* kieserite-type CoSO$_{4}$·H$_{2}$O: ML-HSE06 hybrid DFT predicted band-gap energy 4.91 eV
* Bi$_{2}$MnAu$_{3}$S$_{6}$ in C2/m, #12: ML-HSE06 hybrid DFT predicted band-gap energy 0.00 eV